Estimates for ideal, clean interfaces

I4/mcm W2B(001) on I4/mmm Sr2ZnN2(001) was studied in ML-predicted r²SCAN+rVV10 (remark: this method failed a lab check: work of separation), where its work of separation equals 2.29 J/m².

Within ML-predicted r²SCAN+rVV10, Pnma AlO2H(100) on P4/nmm PbClF(001) is found to have a work of separation of 0.27 J/m².

Within ML-predicted r²SCAN+rVV10, Fm-3m Co2MnSi(110) on Pnma NiGe(101) is found to have a work of separation of 3.35 J/m².

Within ML-predicted r²SCAN+rVV10, a film of ZnAs (010) on NaI (110) is found to have a work of separation of 0.36 J/m².

Within ML-predicted r²SCAN+rVV10, a film of TiSi2 (001) [Fddd] on IrO2 (110) is found to have a work of separation of 3.68 J/m².

Cu3Au (111) on LiTaO3 (10−10) was studied in ML-predicted r²SCAN+rVV10 (remark: this method failed a lab check: a work of adhesion's change between two substrates), where its work of separation equals 0.85 J/m².

Within ML-predicted r²SCAN+rVV10, Sb (0001) on Sn-terminated Ti2SnC (0001) (remark: this method has passed no lab check, and failed one on pairs that react) is found to have a work of separation of 0.63 J/m².

I41/amd HfSiO4(101) on P42/mnm MgH2(110) was studied in ML-predicted r²SCAN+rVV10, where its work of separation equals 1.21 J/m².

Within ML-predicted r²SCAN+rVV10, a film of LiTl (111) on SrSn2As2 (0001) is found to have a work of separation of 0.64 J/m².

Within ML-predicted r²SCAN+rVV10, a film of Na (111) on Mo2C (101) is found to have a work of separation of 1.53 J/m².

Fm-3m Ca(111) on P6/mmm LaZn5(10-10) was studied in ML-predicted r²SCAN+rVV10, where its work of separation equals 1.81 J/m².

a film of WN (10-10) on AcH2 (110) was studied in ML-predicted r²SCAN+rVV10, where its work of separation equals 1.85 J/m².

a film of MgAl2Se4 (0001) on RbDyO2 (10-14) was studied in ML-predicted r²SCAN+rVV10, where its work of separation equals 0.32 J/m².

a film of Zr2Ni (110) on Ir (111) was studied in ML-predicted r²SCAN+rVV10, where its work of separation equals 5.76 J/m².

CuPd (110) on CeO2 (110) was studied in ML-predicted r²SCAN+rVV10 (remark: this method failed a lab check: a work of adhesion's change between two substrates), where its work of separation equals 1.55 J/m².

Within ML-predicted r²SCAN+rVV10, a film of Cr5B3 (001) on Fe4N (100) is found to have a work of separation of 6.76 J/m².